These calculated values have been blurred a little, so none is exact

Calculations on the Be_C–Al_C complex in cubic diamond (carbon) with approximate HSE06 hybrid DFT yield an Eb (Al_C^0 + Be_C^0 ⇌ (Al_C-Be_C)^0, positive if bound) of 5.22 eV.

With approximate HSE06 hybrid DFT, we obtain for the H_i–V_O complex in monoclinic hafnium oxide an Eb (n-type limit, EF = Ec, positive if bound) of 0.83 eV.

With approximate HSE06 hybrid DFT, we obtain for the Ni_i–Zn_Si complex in diamond cubic silicon an Eb (Zn_Si^-1 + Ni_i^0 ⇌ (Zn_Si-Ni_i)^-1, positive if bound) of 0.55 eV.

Calculations on C on O's site next to Y on Hf's site in HfZrO4 in Pc (an ordered alloy) with approximate HSE06 hybrid DFT yield an Eb (C_O^-1 + Y_Hf^-1 ⇌ (C_O-Y_Hf)^-2, positive if bound) of -0.07 eV.